Estimated by a model fitted to DFT

At the estimated HSE06 level, a Nᵢ-Coᵢ pair in polar orthorhombic hafnium dioxide (Pca2₁) shows a complex binding energy for Coᵢ⁰ + Nᵢ⁻ → (Coᵢ-Nᵢ)⁻ (> 0 is attractive) of 0.47 eV.

At the ML-estimated HSE06 level, a vanadium interstitial defect paired with a Sc-on-Si substitution in 4H-silicon carbide shows a complex binding energy for neutral defects (> 0 is attractive) of 3.01 eV.

According to ML-HSE06, an Y_Ga-S_N pair in wurtzite gallium(III) nitride (P6₃mc) has a complex binding energy for EF at midgap (> 0 is attractive) of -0.15 eV.

According to ML-HSE06, Ge on Al's site next to Ta on Al's site in alpha-Al2O3 (R-3c) has a complex binding energy for EF at the VBM (> 0 is attractive) of -0.82 eV.

According to surrogate HSE06, an O_Ga-Ba_Ga pair in monoclinic gallia has a complex binding energy for neutral defects (> 0 is attractive) of 3.14 eV.